Predictions of a model fitted to DFT for known or invented materials (not calculations)

- Na2FeGeS4 [I-4]: ML-GW (G0W0 from r2SCAN) estimated band gap 2.28 eV
- Pr2SiBr2 [P-3m1]: ML-hybrid DFT (HSE06) (remark: 4f levels left out) estimated band gap 0.45 eV
- Mg3WP4 [Cm]: ML-hybrid DFT (HSE06) estimated band gap 0.52 eV
- MgCdGa2P2S2 [P21/c]: ML-hybrid DFT (HSE06) estimated band gap 2.33 eV